Rough figures, taken from calculations and perturbed at random

- wurtzite GaN, C_N-Sc_Ga pair: approximate HSE06 distance of the 0/-1 level below the conduction band 1.37 eV